Estimates, from a fitted model

ML-estimated fundamental gap [eV]
AlAs$_3$O$_{11}$Si: 5.4
Ba$_3$YCr$_{0.02}$Rh$_{0.98}$O$_6$: 2.1
SmMnTe2O6F: 3.1
BrFZn: 5.3
RbEuAg2Bi6S12: 0.9
Ni$_{0.8}$Co$_{0.2}$SnO$_3$: 2.7
Al$_{0.34}$Ga$_{1.52}$In$_{0.035}$Fe$_{0.105}$O$_3$: 4.2
Ba4Ti3S9Cl2: 1.3
I$_4$InKO$_{12}$: 4.2
KZn2GaO4: 3.7
CuNa$_2$NbS$_4$: 2.7
Sn0.96In0.04O2: 3.9
GeNORb: 3.9
As$_2$Ca$_8$O$_{13}$: 4.8
GaP$_{0.5}$Sb$_{0.5}$: 1.5
monoclinic ZnH$_{0.1}$F$_{1.9}$ (No. 14): 7.3
SrSiCdSe4: 2.9
monoclinic VBi$_{0.8}$Gd$_{0.2}$Se$_2$O$_8$ (No. 14): 2.3
As$_4$Eu$_3$S$_9$: 1.7
cubic Cd$_{0.25}$Zn$_{0.75}$Te (No. 216): 2.0
Na$_3$Y$_2$P$_{2.7}$Ta$_{0.3}$O$_{12}$: 5.6
MgTlHg3SbTe6: 0.70
Pb$_{0.5}$Sn$_{0.5}$Se: 0.23
NiIn$_{0.8}$Ga$_{1.2}$Se$_4$: 1.1